Rough figures, taken from calculations and perturbed at random.

What does approximate DFT (r2SCAN) give for the free energy of segregation to grain boundaries of S dissolved in Pd at 700 K? about -1.2 eV.
The predicted free energy of segregation to grain boundaries for Br dissolved in Al at 550 K, using approximate DFT (r2SCAN), is about -1.6 eV.
Modelling Mo in Rh at 500 K with approximate DFT (r2SCAN), one finds that the free energy of segregation to grain boundaries is 0.05 eV.
For the free energy of segregation to grain boundaries of Cl dissolved in Cu at 650 K, approximate DFT (r2SCAN) yields -0.9 eV.
For Zn dissolved in Ti at 750 K, we find the approximate DFT (r2SCAN) free energy of segregation to grain boundaries to be about -0.2 eV.
The approximate DFT (r2SCAN) data give the free energy of segregation to grain boundaries for C in Co at 750 K as -0.91 eV.
We consider Sb dissolved in Ru at 500 K, for which the approximate DFT (r2SCAN) free energy of segregation to grain boundaries is -0.6 eV.
The free energy of segregation to grain boundaries that approximate DFT (r2SCAN) assigns to Bi in Ti at 450 K is -0.3 eV.
